Task: estimate the ML-r2SCAN+U and HSE06 result for CaMn(SeO4)2 (R-3, #148).
Answer: electronic permittivity 3.1

Task: estimate the ML-r2SCAN and HSE06 result for Ba2Na2CuBRuO9 (P2/m, #10).
Answer: electronic permittivity 4.5

Q: What does ML-r2SCAN+U and HSE06 give for NiMnP2O7 (C2)?
A: The electronic permittivity is 3.0.

Task: estimate the ML-r2SCAN result for MgAl2GeN4 (I-42m, #121).
Answer: electronic permittivity 4.5

Task: estimate the ML-r2SCAN result for BaTeF (C2/m, #12).
Answer: electronic permittivity 4.7

Task: estimate the ML-r2SCAN result for RbBa2Sr2Ca2H5O4 (C2/m, #12).
Answer: electronic permittivity by r2SCAN 3.5

Q: What does ML-HSE06, on the structure from r2SCAN+rVV10 give for Sc8Sn3GeS20 (Imm2)?
A: The electronic permittivity in HSE06 is 6.2.

Task: estimate the ML-r2SCAN result for Lu2Th3HgMo6O28 (I-4m2, #119).
Answer: electronic permittivity by r2SCAN 3.9

Q: What does ML-r2SCANh give for K2Se2O7 (Imma)?
A: The electronic permittivity is 2.4.

Task: estimate the ML-r2SCAN and r2SCAN+rVV10 result for copper indium gallium selenide (Cu2InGaSe4) (R-3, #148).
Answer: electronic permittivity 10

Task: estimate the ML-HSE06 result for RbAs4O6I (P6/mmm).
Answer: electronic permittivity 3.9

Q: What does ML-r2SCAN give for NaSbGeSe4 (I-4, #82)?
A: The electronic permittivity by r2SCAN is 7.1.